# Properties predicted by machine learning for real and hypothetical materials

Sn$_5$Pt$_3$Ge [I$\bar{4}$m2], neutral Ge vacancy, germanium chemical potential at its upper limit by ML-r²SCAN => formation energy 0.4 eV
Mg$_{13}$Fe [C2/m], neutral Mg vacancy, magnesium chemical potential at its upper limit by ML-r²SCAN => formation energy 0.7 eV
LiSiAsTe [Pca21], neutral Te vacancy, Te-rich by ML-r2SCAN+rVV10 => formation energy 2.4 eV
Pt$_3$In$_6$Mg$_2$Y [Imma], neutral Pt vacancy, platinum chemical potential at its upper limit by ML-r²SCAN => formation energy 2.0 eV
Sr3PtGa2 [Pnma], neutral Ga vacancy, Ga-rich by ML-r²SCAN => formation energy 1.1 eV
Ag$_5$Cr$_4$Te$_3$O$_{14}$ [P$\bar{3}$m1], neutral O vacancy, oxygen chemical potential at its upper limit by ML-r²SCAN => formation energy 2.7 eV
CuAl2 [Fm-3m], neutral Cu vacancy, Cu-rich by ML-r²SCAN => formation energy 1.7 eV
RuTi$_2$O [P4/nmm], neutral O vacancy, oxygen chemical potential at its upper limit by ML-r²SCAN => formation energy 5.3 eV